Estimates, from a fitted model

For each compound: ML-estimated band-gap energy [eV]; ML-estimated thermal conductivity [W/(m K)]; ML-estimated volume per atom [Å³ per atom]; ML-estimated θ_D [kelvin]
CuAsTeO (P4/nmm), 0.74, 3.00, 17.88, 210
titanium cobalt nickel oxide TiCo0.23Ni0.77O3, 2.32, 3.45, 10.17, 590
gallium tin oxide Ga0.04Sn0.96O2, 3.90, 56, 11.78, 550
AlAs0.3Sb0.7, 1.63, 20.2, 26.9, 320
DyCu3Se2FO8, 2.56, 1.62, 13.11, 350
P0.95Sc0.05Br3, 3.25, 0.86, 33.1, 120
titanium vanadium oxide Ti0.95V0.05O2, 3.11, 5.7, 10.73, 710
Cu2HgSnTe3.8S0.2, 0.43, 1.21, 28.9, 180
holmium scandium rhodium oxide Ho3Sc2Rh3O12, 1.99, 3.05, 11.69, 440
La3MoS6Br3 (P63/m, no. 176), 2.05, 0.91, 24.9, 230
Ga2SnSiSe6, 1.96, 0.86, 25.8, 200
ZnGa2TeS3, 2.92, 2.91, 23.2, 290
Li3NO3, 2.37, 2.35, 9.99, 500
MnMg2V0.2As1.8O8, 3.48, 2.72, 12.81, 460
La0.5Bi1.5S3, 0.95, 0.64, 25.2, 220
Cu3C0.75N0.25, 1.17, 7.6, 11.72, 330
CH6B0.95Al0.05F4N3, 6.42, 1.40, 9.44, 320
Fe0.75Si3B0.25, 0.52, 9.2, 13.16, 710
gadolinium scandium selenide Gd0.6Sc1.4Se3, 1.10, 1.28, 23.8, 270
RbHgSbS3, 2.20, 0.52, 28.0, 150
Ba2YGaSeS4, 2.91, 0.97, 26.4, 260
palladium ruthenium sulfide Pd0.9Ru0.1S2, 0.84, 17.4, 19.13, 250
Hf0.83Si0.2Ge0.8Te4 (Cmc21, no. 36), 0.56, 0.84, 29.4, 170
lead molybdenum oxide Pb5Mo7O20, 1.18, 3.36, 13.60, 310
holmium erbium selenide HoErSe3, 1.71, 1.18, 25.3, 230
cesium lithium bromide Cs0.7Li0.3Br, 6.83, 0.53, 36.0, 150
molybdenum tungsten selenide Mo0.75W0.25Se2, 1.54, 24.2, 20.1, 250
C13.9Cd0.1H14I6Sn, 1.96, 1.97, 16.51, 160
SbAu2Se2Cl19, 2.15, 0.81, 28.0, 130
NaAsP2S6, 2.54, 1.23, 23.2, 220
Al5B0.85In0.15O9, 7.01, 4.74, 10.75, 740
K3B0.75Ga0.25N2, 2.31, 1.92, 20.0, 280